These calculated values have been blurred a little, so none is exact

| compound | space group | system | method | remark | result |
|---|---|---|---|---|---|
| h-BN | P63/mmc | Be on B's site next to Mg on B's site | approximate HSE06 hybrid DFT | Be_B–Mg_B(+2) can rearrange into a lower defect; the host may rearrange around Be_B–Mg_B(+1) | (+2/+1) charge transition level below the CBM 5.45 eV |
| wurtzite GaN | - | Zn_Ga-v_Ga complex | approximate HSE06 hybrid DFT | Zn_Ga–v_Ga can rearrange into a lower defect | pairing energy (Zn_Ga^-1 + v_Ga^0 → (Zn_Ga–v_Ga)^-1, positive means attraction) 0.42 eV |